Learned estimates of DFT results for real and hypothetical materials.

With ML-r2SCAN meta-GGA, we obtain for Si3ZrO8 (P1) a maximum harvesting FOM (e_31,f)²/(ε_0ε_r) of 1.6 GPa.
Calculations on tetragonal BeZn2HgTeS3 (I-42d, No. 122) with ML-r2SCAN meta-GGA yield a maximum harvesting FOM (e_31,f)²/(ε_0ε_r) of 0.6 GPa.
Calculations on MgO2 (Pna21) with ML-r2SCAN meta-GGA yield a maximum harvesting FOM (e_31,f)²/(ε_0ε_r) of 1.4 GPa.
Calculations on tetragonal Cd2BeSiTe4 (I-42m, No. 121) with ML-r²SCAN+rVV10 and r²SCAN yield a maximum harvesting FOM (e_31,f)²/(ε_0ε_r) of 0.0 GPa.
With ML-r2SCAN meta-GGA, we obtain for triclinic Al11O15N (P1, No. 1) a maximum harvesting FOM (e_31,f)²/(ε_0ε_r) of 0.7 GPa.
With ML-r2SCAN meta-GGA, we obtain for ZnBeS2 (Pna21) a maximum harvesting FOM (e_31,f)²/(ε_0ε_r) of 0.1 GPa.
With ML-r²SCAN+U and HSE06, we obtain for trigonal Ba3Fe3NbSn2O14 (P321, No. 150) a maximum harvesting FOM (e_31,f)²/(ε_0ε_r) of 3.8 GPa.
Calculations on hexagonal BaSnSi3O9 (P-6c2, No. 188) with ML-r2SCAN meta-GGA yield a maximum harvesting FOM (e_31,f)²/(ε_0ε_r) of 0.5 GPa.
Calculations on monoclinic Ca4As4O11 (Pm, No. 6) with ML-r²SCAN+U and HSE06 yield a maximum harvesting FOM (e_31,f)²/(ε_0ε_r) of 1.9 GPa.
Calculations on tetragonal LiZnCdInS4 (I-42m, No. 121) with ML-r²SCAN+rVV10 and r²SCAN yield a maximum harvesting FOM (e_31,f)²/(ε_0ε_r) of 1.1 GPa.
Calculations on Cu2ZnSiTe3S (Cm) with ML-r²SCAN+rVV10 and r²SCAN yield a maximum harvesting FOM (e_31,f)²/(ε_0ε_r) of 0.1 GPa.
With ML-r2SCAN meta-GGA, we obtain for monoclinic MgAl2SiO6 (C2, No. 5) a maximum harvesting FOM (e_31,f)²/(ε_0ε_r) of 0.4 GPa.
Calculations on Lu4Cd3P4Se3S2 (R3m) with ML-r²SCAN+rVV10 and r²SCAN yield a maximum harvesting FOM (e_31,f)²/(ε_0ε_r) of 0.5 GPa.
With ML-r2SCAN meta-GGA, we obtain for In7BN8 (Cm) a maximum harvesting FOM (e_31,f)²/(ε_0ε_r) of 5.7 GPa.
Calculations on monoclinic NiZn3O4 (Cm, No. 8) with ML-r2SCAN meta-GGA yield a maximum harvesting FOM (e_31,f)²/(ε_0ε_r) of 17.8 GPa.
With ML-r2SCAN meta-GGA, we obtain for orthorhombic NbO(AsO4) (Pna21, No. 33) a maximum harvesting FOM (e_31,f)²/(ε_0ε_r) of 0.5 GPa.
Calculations on trigonal Ra3Ga3NbSi2O14 (P321, No. 150) with ML-r2SCAN meta-GGA yield a maximum harvesting FOM (e_31,f)²/(ε_0ε_r) of 4.4 GPa.
Calculations on MgCd2S3 (Imm2) with ML-r²SCAN+rVV10 and r²SCAN yield a maximum harvesting FOM (e_31,f)²/(ε_0ε_r) of 1.7 GPa.
With ML-r²SCAN+rVV10 and r²SCAN, we obtain for monoclinic MgIn2Ga2Se6S (P21, No. 4) a maximum harvesting FOM (e_31,f)²/(ε_0ε_r) of 0.6 GPa.
Calculations on orthorhombic SeF4 (P212121, No. 19) with ML-r²SCAN+rVV10 and r²SCAN yield a maximum harvesting FOM (e_31,f)²/(ε_0ε_r) of 0.8 GPa.
With ML-r²SCAN+rVV10 and r²SCAN, we obtain for tetragonal BiAgTe2 (P-421m, No. 113) a maximum harvesting FOM (e_31,f)²/(ε_0ε_r) of 0.6 GPa.
Calculations on orthorhombic KDySiMoS6 (Amm2, No. 38) with ML-r²SCAN+rVV10 and r²SCAN yield a maximum harvesting FOM (e_31,f)²/(ε_0ε_r) of 0.5 GPa.
With ML-r²SCAN+U and HSE06, we obtain for Ca3Co2O5Cl2 (Imm2) a maximum harvesting FOM (e_31,f)²/(ε_0ε_r) of 3.4 GPa.
With ML-r²SCAN+rVV10 and r²SCAN, we obtain for rhombohedral BaSrOS (R3m, No. 160) a maximum harvesting FOM (e_31,f)²/(ε_0ε_r) of 1.2 GPa.